According to ML-r2SCAN+rVV10 with HSE06 band edges, the orthorhombic CsO(011)/orthorhombic BiGaO3(010) heterointerface has a VBO (CsO relative to BiGaO3) of 1.52 eV.

At the ML-r2SCAN+rVV10 level, Y6Ge2Te3S (C2/m, #12) shows a bulk modulus B of 72 GPa.

According to ML-r2SCAN, BaCuV2O7(001) (P-1, #2) (from the bulk band edges) has an E_vac − E_VBM of 6.02 eV.

At the ML-r2SCAN+rVV10 level, Na2SnBr5Cl (I-4, #82) shows an average electron effective mass of 0.61 mₑ.

According to ML-r2SCAN+rVV10, arsenene monolayer contacted by Pt(111) has an unrelaxed work of separation W_sep of 1.91 J/m^2.

According to ML-r2SCAN, CsCaAs (P4/nmm, #129) has a bulk modulus B of 21.7 GPa.

According to ML-r2SCAN with hybrid band edges, 3C-SiC with an a-Ti2B3 overlayer (remark: a learned potential made the glass; this method failed a lab check) has a conduction-edge offset (Ti2B3 relative to 3C-SiC) of 1.20 eV.

At the ML-r2SCAN+U and HSE06 level, Nd3Zn4Fe4BO16 (P-1) shows a high-frequency dielectric constant of 4.36.